1. interface between Nb(110) and VB(101) (CrB structure): ML-r²SCAN+rVV10 (remark: this method failed a lab check) work of separation 4.8 J/m²
2. interface between CoAl(110) and MgAl₂O₄(001) (spinel structure): ML-r²SCAN+rVV10 (remark: this method failed a lab check) work of separation 0.7 J/m²
3. interface between Ba(110) and Mo₂C(110) (ζ-Fe2N structure): ML-r²SCAN+rVV10 (remark: this method failed a lab check) work of separation 2.2 J/m²
4. interface between Ru(0001) and Al-terminated Ti₂AlN(0001) (211 MAX structure): ML-r²SCAN+rVV10 (remark: this method failed a lab check) work of separation 4.8 J/m²
5. interface between Ni(111) and ZrSi(210) (FeB structure): ML-r²SCAN+rVV10 (remark: this method failed a lab check) work of separation 3.8 J/m²
6. interface between Au(001) and NaF(110) (rock salt structure): ML-r²SCAN+rVV10 (remark: this method failed a lab check) work of separation 0.5 J/m²
7. interface between Ni(001) and Mo-terminated MoB₂(0001) (rhombohedral MoB₂ structure): ML-r²SCAN+rVV10 (remark: this method failed a lab check) work of separation 5.4 J/m²
8. Al(111) on WO2(100) (tugarinovite structure): ML-r²SCAN+rVV10 (remark: this method failed a lab check) work of separation 1.8 J/m²
9. interface between Mo(110) and MgB₂(101̄1) (aluminium diboride structure): ML-r²SCAN+rVV10 (remark: this method failed a lab check) work of separation 3.8 J/m²
10. interface between Na(110) and YPO₄(100) (zircon structure): ML-r²SCAN+rVV10 (remark: this method failed a lab check) work of separation 0.5 J/m²
11. interface between In(101) and YB₂(101̄1) (aluminium diboride structure): ML-r²SCAN+rVV10 (remark: this method failed a lab check) work of separation 1.8 J/m²
12. interface between Au(111) and Nb₂C(011̄1) (anti-CdI2 structure): ML-r²SCAN+rVV10 (remark: this method failed a lab check) work of separation 3.0 J/m²
13. Al(111) on TiSi(110) (FeB structure): ML-r²SCAN+rVV10 (remark: this method failed a lab check) work of separation 2.2 J/m²
14. interface between Fe(110) and KBr(001) (rock salt structure): ML-r²SCAN+rVV10 (remark: this method failed a lab check) work of separation 0.5 J/m²
15. Ni(111) on NiGe(011) (MnP structure): ML-r²SCAN+rVV10 (remark: this method failed a lab check) work of separation 3.0 J/m²
16. AgMg(110) on AlF3(01−12) (rhombohedral trifluoride structure): ML-r²SCAN+rVV10 (remark: this method failed a lab check) work of separation 0.7 J/m²
17. Cu3Au(111) on SrSnO3(001) (orthorhombic perovskite structure): ML-r²SCAN+rVV10 (remark: this method failed a lab check) work of separation 1.4 J/m²
18. In(101) on Ti-ended Ti5Si3(0001) (Mn5Si3 structure): ML-r²SCAN+rVV10 (remark: this method failed a lab check) work of separation 2.3 J/m²
19. Ti(0001) on Ru-ended RuSi(111) (caesium chloride structure): ML-r²SCAN+rVV10 (remark: this method failed a lab check) work of separation 4.6 J/m²
20. interface between Al(111) and Si₂N₂O(010) (sinoite structure): ML-r²SCAN+rVV10 (remark: this method failed a lab check) work of separation 1.9 J/m²
21. interface between CuPd(110) and Mg₂SiO₄(100) (olivine structure): ML-r²SCAN+rVV10 (remark: this method failed a lab check) work of separation 1.1 J/m²
22. interface between Ga(010) and BaF₂(111) (fluorite structure): ML-r²SCAN+rVV10 (remark: this method failed a lab check) work of separation 0.4 J/m²
23. interface between NiAl(110) and SrMoO₄(112) (scheelite structure): ML-r²SCAN+rVV10 (remark: this method failed a lab check) work of separation 0.7 J/m²
24. In(101) on B-ended AlB2(0001) (aluminium diboride structure): ML-r²SCAN+rVV10 (remark: this method failed a lab check) work of separation 1.5 J/m²